* Al15Zn2GaSi8SnSe12 in No. 82: ML-r²SCAN+rVV10 vibrational free energy (50 K) 43 meV/atom
* Sr3SbLuO3 in No. 194: ML-r2SCAN meta-GGA vibrational free energy (50 K) 39 meV/atom